Surrogate-model predictions for real and hypothetical materials (not first-principles results):

amorphous Si89Fe11 oxynitride with 15% N / ML-r2SCAN+rVV10 (remark: a learned potential made the glass) / density 2.6 g/cm³